Learned estimates of DFT results for real and hypothetical materials (not calculations)

According to ML-r2SCAN, Mn4Fe12CoGe4Pd3 (P-3m1) has a B0 of 156 GPa.
At the ML-r2SCAN+rVV10 with HSE06 band edges level, the cubic ScNiBi (110)/tetragonal PbTiO3 (100) heterointerface shows a valence band step from PbTiO3 to ScNiBi of 2.8 eV.
According to ML-r2SCAN+rVV10 with HSE06 band edges, the tetragonal Sr4As2O (101)/orthorhombic SrSi6N8 (010) heterointerface has a valence band step from SrSi6N8 to Sr4As2O of 1.4 eV.
According to ML-r2SCAN with HSE06 band edges, the interface between ScPt and InGaP2 (110) (remark: this method failed a lab check) has a Schottky barrier Φn of 0.7 eV.